Predictions of a model fitted to DFT for real and hypothetical materials.

| crystal | functional | remark | separation work [J m⁻²] |
|---|---|---|---|
| W (110) (Im-3m) grown on NdPO4 (010) (P2_1/c) | ML-r2SCAN+rVV10 | this method failed a lab check | 0.95 |
| F-43m ZnSe(100) on P41212 TeO2(101) | ML-r2SCAN+rVV10 | this method failed a lab check | 0.61 |
| KBr (110) (Fm-3m) grown on MgMoN2 (10-12) (P6_3/mmc) | ML-r2SCAN+rVV10 | this method failed a lab check | 0.55 |
| P-62m TaN(11-20) on Fm-3m TaN(100) | ML-r2SCAN+rVV10 | this method failed a lab check | 3.20 |